Properties predicted by machine learning for materials that may not exist

When CuInAs₂O₄BrF (space group P1̄, no. 2) is calculated with ML-r2SCAN+rVV10, the hole mass is 9.1 m_e.
We ran ML-r2SCAN+rVV10 on NbAlCu2HgI3Cl8 (space group P-1) and found that its predicted band gap is 0.50 eV.
We ran ML-DFT-PBEsol on the lanthanum rhodium sulfide La₅RhS₄ (space group P4/nmm, no. 129) and found that its shear modulus is 37.2 GPa.
When Na2B29 (space group Imm2) is calculated with ML-DFT (r2SCAN), the predicted band gap is 0.00 eV.
We ran ML-DFT (r2SCAN) on VIr on ZnO(10-10) and found that its interface energy is 1.09 J/m².
We ran ML-DFT (r2SCAN) on Sr₃Be₃C₂O₅ (space group C2/c, no. 15) and found that its electronic permittivity by r2SCAN is 3.45.
We ran ML-DFT (r2SCAN) on the Y-Ag-In compound YAg₂In (space group Fm3̄m, no. 225) and found that its phonon-limited resistivity at 300 K is 19.4 μΩ cm.
When the CaSnO₃–NaSbO₃ heterointerface, coherently strained to (001)-oriented NdScO₃ is calculated with an ML model of a dielectric-dependent hybrid+SOC (remark: this method failed a lab check), the hole barrier from the first layer into the second is -0.15 eV.
When Cs₂MgGeTe₄ (space group R3̄, no. 148) is calculated with ML-r2SCAN+rVV10, the predicted band gap is 1.31 eV.
When monolayer WS2 on NiTe2 is calculated with ML-r2SCAN+rVV10 with HSE06 band edges (remark: this method failed a lab check), the electron barrier is 0.84 eV.
When NaBiTe2 (space group R3m) is calculated with ML-r2SCAN+rVV10, the mean electron effective mass is 0.208 m_e.
When BaZnF₄(010) grown on CuRhO₂(101̄4) is calculated with ML-r2SCAN+rVV10 with HSE06 band edges, the valence offset (film less substrate) is -3.61 eV.
When a neutral N vacancy in C18H10N4 (space group C2/c) (N-rich) is calculated with ML-DFT (r2SCAN), the formation energy is 1.75 eV.
When the cesium rubidium thallium chloride Cs₂RbTlCl₄ (space group P2/m, no. 10) is calculated with ML-r2SCAN+rVV10, the shear modulus is 6.8 GPa.
We ran ML-r2SCAN+rVV10 on C₆H₄N₂O (space group P2₁/c, no. 14) and found that its bulk modulus is 14.6 GPa.
We ran ML-DFT (r2SCAN) on the rubidium lead mercury fluoride Rb₃PbHg₂F₉ (space group P3̄m1, no. 164) and found that its mean electron effective mass is 0.55 m_e.